Machine-learning estimates, not calculations

SrSnO3(010) on BaZrO3(100); ML-r2SCAN+rVV10; separation work: 3 J m-2
Na(110)/Si2N2O(110) (sinoite type) interface; ML-r2SCAN+rVV10 (remark: this method failed its lab check); ideal work of separation (W_sep): 1.5 J m-2
Fm-3m ZrB12(111) on Fd-3m HfW2(111); ML-r2SCAN+rVV10; separation work: 8.2 J m-2
Ba2Nb5O9(001) on Sc2C(0001); ML-r2SCAN+rVV10; separation work: 2.3 J m-2
TaGe2(10-10) on KErS2(10-14); ML-r2SCAN+rVV10 (remark: this method failed a lab check: work of separation); separation work: 1.1 J m-2
Mo2N(001) on cubic SrZrO3(100); ML-r2SCAN+rVV10 (remark: this method failed a lab check: work of separation); separation work: 2.6 J m-2
Cu3TaSe4(110) on CaTiO3(100); ML-r2SCAN+rVV10; separation work: 0.8 J m-2
Rh(110) on ZrNi3(10-11); ML-r2SCAN+rVV10; separation work: 5.3 J m-2
CoAl(100) on PdAs2(100); ML-r2SCAN+rVV10; separation work: 3.5 J m-2
Hf3AlN(010) on Ni3C(01-12); ML-r2SCAN+rVV10; separation work: 5.5 J m-2
TiIr3(100) on Sr2Sn(001); ML-r2SCAN+rVV10 (remark: this method failed a lab check: work of separation); separation work: 2.7 J m-2
MgAg(100) on CuInSe2(110); ML-r2SCAN+rVV10 (remark: this method failed a lab check: work of separation); separation work: 1.2 J m-2
MgAu(110) on AgSbF6(100); ML-r2SCAN+rVV10 (remark: this method failed a lab check: work of separation); separation work: 1.4 J m-2
ZrGe2(001) on monoclinic Al2O3(100); ML-r2SCAN+rVV10 (remark: this method failed a lab check: work of separation); separation work: 0.5 J m-2
cubic PbTiO3(110) on Li2S(110); ML-r2SCAN+rVV10; separation work: 1.4 J m-2
AgCoO2(0001) on CaZn2P2(10-11); ML-r2SCAN+rVV10; separation work: 1.6 J m-2